Predictions of a model fitted to DFT for known or invented materials

With ML-r²SCAN with spin–orbit coupling, we obtain for Sr2UO2N2 in I4/mmm a spin-splitting energy ΔE (CB) of 0.0 meV.

With ML-r²SCAN with spin–orbit coupling, we obtain for RaBi3O4Cl3 in P4/ncc a spin-splitting energy ΔE (CB) of 0.0 meV.

Calculations on Na2CaI2Br2 in C2/m with ML-r²SCAN with spin–orbit coupling yield a spin-splitting energy ΔE (CB) of 0.0 meV.

With ML-r²SCAN with spin–orbit coupling, we obtain for the lanthanum palladium scandium oxide La3PdSc5O14 in P321 a spin-splitting energy ΔE (CB) of 2.4 meV.

With ML-r²SCAN with spin–orbit coupling, we obtain for ZrSi2Sn2Te6 in Fdd2 a spin-splitting energy ΔE (CB) of 13.2 meV.

Calculations on CsZn2P3O10 in C2/c with ML-r²SCAN with spin–orbit coupling yield a spin-splitting energy ΔE (CB) of 0.0 meV.

With ML-r²SCAN with spin–orbit coupling, we obtain for the rubidium potassium lanthanum fluoride RbK2LaF6 in R3 a spin-splitting energy ΔE (CB) of 0.0 meV.

With ML-r²SCAN with spin–orbit coupling, we obtain for ZnCd13In6O23 in P-1 a spin-splitting energy ΔE (CB) of 0.0 meV.

With ML-r²SCAN with spin–orbit coupling, we obtain for CsAsTeO6 in P312 a spin-splitting energy ΔE (CB) of 0.1 meV.

With ML-r²SCAN with spin–orbit coupling, we obtain for AgSH in Ama2 a spin-splitting energy ΔE (CB) of 0.1 meV.

With ML-r²SCAN with spin–orbit coupling, we obtain for Lu2CBr2 in R-3m a spin-splitting energy ΔE (CB) of 0.0 meV.

Calculations on C5H5NOCl in Pna21 with ML-r²SCAN with spin–orbit coupling yield a spin-splitting energy ΔE (CB) of 0.0 meV.

With ML-r²SCAN with spin–orbit coupling, we obtain for ordered InSe0.5S1.5 in Aea2 a spin-splitting energy ΔE (CB) of 0.0 meV.

Calculations on Nb(Se2)(P2Se6) in Cmce with ML-r²SCAN with spin–orbit coupling yield a spin-splitting energy ΔE (CB) of 0.0 meV.

Calculations on C8H12IN3 in P4/ncc with ML-r²SCAN with spin–orbit coupling yield a spin-splitting energy ΔE (CB) of 0.0 meV.

With ML-r²SCAN with spin–orbit coupling, we obtain for C16H15 in P-1 a spin-splitting energy ΔE (CB) of 0.0 meV.

Calculations on Ho2(SO4)3 in C2 with ML-r²SCAN with spin–orbit coupling yield a spin-splitting energy ΔE (CB) of 2.2 meV.

Calculations on C14H15Br3O4 in P-1 with ML-r²SCAN with spin–orbit coupling yield a spin-splitting energy ΔE (CB) of 0.0 meV.

Calculations on MgFeGe4Te2O12 in C2/c with ML-r²SCAN with spin–orbit coupling yield a spin-splitting energy ΔE (CB) of 0.0 meV.

With ML-r²SCAN with spin–orbit coupling, we obtain for the potassium cerium chloride K2CeCl6 in C2/m a spin-splitting energy ΔE (CB) of 0.0 meV.

Calculations on BaLa3As3S in P4/nmm with ML-r²SCAN with spin–orbit coupling yield a spin-splitting energy ΔE (CB) of 0.0 meV.

With ML-r²SCAN with spin–orbit coupling, we obtain for K4Zn2SnGe in Amm2 a spin-splitting energy ΔE (CB) of 0.2 meV.

With ML-r²SCAN with spin–orbit coupling, we obtain for C8H5NS2 in P-1 a spin-splitting energy ΔE (CB) of 0.0 meV.

With ML-r²SCAN with spin–orbit coupling, we obtain for TaNH2 in Pmmn a spin-splitting energy ΔE (CB) of 0.0 meV.

With ML-r²SCAN with spin–orbit coupling, we obtain for the calcium platinum fluoride CaPtF6 in R-3m a spin-splitting energy ΔE (CB) of 0.0 meV.

With ML-r²SCAN with spin–orbit coupling, we obtain for Sb12H12O12 in P-1 a spin-splitting energy ΔE (CB) of 0.0 meV.

With ML-r²SCAN with spin–orbit coupling, we obtain for BaSrInSbO6 in F-43m a spin-splitting energy ΔE (CB) of 0.0 meV.

Calculations on Tl3Ge2Cl7 in I4/mmm with ML-r²SCAN with spin–orbit coupling yield a spin-splitting energy ΔE (CB) of 0.0 meV.

Calculations on Ag6W3O8(CO3)4 in C2/c with ML-r²SCAN with spin–orbit coupling yield a spin-splitting energy ΔE (CB) of 0.0 meV.

Calculations on the potassium yttrium fluoride KY3F10 in Fm-3m with ML-r²SCAN with spin–orbit coupling yield a spin-splitting energy ΔE (CB) of 0.0 meV.

With ML-r²SCAN with spin–orbit coupling, we obtain for Ba6Ge2PtSe10 in C2/m a spin-splitting energy ΔE (CB) of 0.0 meV.

With ML-r²SCAN with spin–orbit coupling, we obtain for Cs2PC2Se2N in P-1 a spin-splitting energy ΔE (CB) of 0.0 meV.